crystal & case & theory & enthalpy of solution from the pure element [eV] \\
\hline
fcc copper & hafnium dissolved at low concentration & ML-r2SCAN & 0.6 \\